Crystal, Space group, Case, Functional, Result
triclinic BaSrCa2S4, P-1, at T = 300 K, ML-r²SCAN+rVV10, isotopically pure lattice thermal conductivity 5.0 W/(m K)
orthorhombic ordered ZnP0.5As0.5, P2_12_12_1, temperature: 300, ML-r²SCAN+rVV10, mean lattice thermal conductivity with one isotope of each element at 300 K by the Boltzmann equation in r2SCAN 3.4 W/(m K)
KTP-type KSnO(AsO4), -, at T = 300 K, ML-r2SCAN, isotopically pure lattice thermal conductivity 1.57 W/(m K)
monoclinic BrClF6, P2_1/c, at T = 300 K, ML-r2SCAN, isotopically pure lattice thermal conductivity 0.88 W/(m K)
monoclinic SrMn3S4, P2/c, -, ML-r²SCAN+rVV10, mean lattice thermal conductivity with one isotope of each element at 300 K by the Boltzmann equation in r2SCAN 1.48 W/(m K)
rhombohedral Rb3K2AuBi2, R-3m, temperature: 300, ML-r²SCAN+rVV10, mean lattice thermal conductivity with one isotope of each element at 300 K by the Boltzmann equation in r2SCAN 0.44 W/(m K)
tetragonal K3NdP2S8, I4mm, -, ML-r2SCAN, mean lattice thermal conductivity with one isotope of each element at 300 K by the Boltzmann equation in r2SCAN 0.48 W/(m K)
monoclinic Zn3TeSe2, Cc, -, ML-r2SCAN, mean lattice thermal conductivity with one isotope of each element at 300 K by the Boltzmann equation in r2SCAN 12.0 W/(m K)
monoclinic CsBSe3, P2_1/c, -, ML-r²SCAN+rVV10, mean lattice thermal conductivity with one isotope of each element at 300 K by the Boltzmann equation in r2SCAN 0.60 W/(m K)
monoclinic Zn4BeSe5, P2_1, at T = 300 K, ML-r²SCAN+rVV10, isotopically pure lattice thermal conductivity 12.5 W/(m K)
monoclinic HfZr2TiO8, P2_1, -, ML-r2SCAN, mean lattice thermal conductivity with one isotope of each element at 300 K by the Boltzmann equation in r2SCAN 4.2 W/(m K)
trigonal KTlHgF6, P312, at T = 300 K, ML-r2SCAN, isotopically pure lattice thermal conductivity 0.89 W/(m K)
hexagonal SrCeN2, P6_3/mmc, at T = 300 K, ML-r2SCAN, isotopically pure lattice thermal conductivity 6.8 W/(m K)
orthorhombic Ra2Na6CaS6O24, Pna2_1, -, ML-r2SCAN, mean lattice thermal conductivity with one isotope of each element at 300 K by the Boltzmann equation in r2SCAN 0.71 W/(m K)
protoenstatite (MgSiO3), -, -, ML-r2SCAN, mean lattice thermal conductivity with one isotope of each element at 300 K by the Boltzmann equation in r2SCAN 5.3 W/(m K)
CsAgSiTe3, C2/m, at 300 K, ML-r²SCAN+rVV10, isotopically pure lattice thermal conductivity 0.33 W/(m K)
tetragonal RbNa3Sr5O12, I4/mmm, at T = 300 K, ML-r2SCAN, isotopically pure lattice thermal conductivity 2.42 W/(m K)
orthorhombic CaSrSi, Pnma, at T = 300 K, ML-r2SCAN, isotopically pure lattice thermal conductivity 2.45 W/(m K)
YZnW2O8, P-1, at 300 K, ML-r²SCAN+U, isotopically pure lattice thermal conductivity 2.14 W/(m K)
Ra2Mg3F10, C2/m, -, ML-r2SCAN, mean lattice thermal conductivity with one isotope of each element at 300 K by the Boltzmann equation in r2SCAN 1.60 W/(m K)
orthorhombic Li2SiS3, Cmc2_1, -, ML-r²SCAN+rVV10, mean lattice thermal conductivity with one isotope of each element at 300 K by the Boltzmann equation in r2SCAN 6.8 W/(m K)
CoV2O6, C2/m, at 300 K, ML-r2SCAN, isotopically pure lattice thermal conductivity 4.5 W/(m K)
tetragonal Rb2ZnGeTe4, I-4, -, ML-r2SCAN, mean lattice thermal conductivity with one isotope of each element at 300 K by the Boltzmann equation in r2SCAN 0.44 W/(m K)
trigonal SnGeHfO6, P3m1, at T = 300 K, ML-r2SCAN, isotopically pure lattice thermal conductivity 16.2 W/(m K)
orthorhombic Ta3Tl5Ag4Te4S6, Amm2, at T = 300 K, ML-r²SCAN+rVV10, isotopically pure lattice thermal conductivity 0.37 W/(m K)
triclinic Ti8Nb3SbO26, P1, at T = 300 K, ML-r2SCAN, isotopically pure lattice thermal conductivity 3.3 W/(m K)
monoclinic Y2LaIrO6, P2_1/c, -, ML-r2SCAN, mean lattice thermal conductivity with one isotope of each element at 300 K by the Boltzmann equation in r2SCAN 2.93 W/(m K)
monoclinic Li2In2GeS6, Cc, at T = 300 K, ML-r²SCAN+rVV10, isotopically pure lattice thermal conductivity 2.07 W/(m K)
Rb2Pb3O6, C2/m, -, ML-r2SCAN, mean lattice thermal conductivity with one isotope of each element at 300 K by the Boltzmann equation in r2SCAN 1.92 W/(m K)
orthorhombic Na2AgSb, Cmcm, temperature: 300, ML-r²SCAN+rVV10, mean lattice thermal conductivity with one isotope of each element at 300 K by the Boltzmann equation in r2SCAN 1.39 W/(m K)
cubic ordered Mg0.25Cd0.75Se, P-43m, -, ML-r²SCAN+rVV10, mean lattice thermal conductivity with one isotope of each element at 300 K by the Boltzmann equation in r2SCAN 4.9 W/(m K)
tetragonal CuEuPS4, I4_1/acd, at T = 300 K, ML-r2SCAN, isotopically pure lattice thermal conductivity 1.10 W/(m K)